Machine-learning estimates, not calculations

compound  theory  work of separation [J/m²]
Pca21 HfO2(110) on Pnnm FeAs2(010)  ML-predicted r²SCAN+rVV10  0.9
Cmc21 Rb2Se3 (010)/P42/nmc Zn3P2 (001) interface  ML-predicted r²SCAN+rVV10  0.7
R-3m GaGeTe (0001)/R-3m SrZrN2 (10-14) interface  ML-predicted r²SCAN+rVV10  0.5
P6/mmm TaB2(0001) on P6/mmm MgB2(10-10)  ML-predicted r²SCAN+rVV10  5.5